A fitted model's guesses for materials that may not exist (not first-principles results).

orthorhombic TlLa$_{4}$S$_{2}$ (Cmcm) by ML-r²SCAN+rVV10 => bulk modulus 63 GPa
orthorhombic Mg$_{2}$SrS$_{3}$ (Immm) by ML-r²SCAN+rVV10 => bulk modulus 62 GPa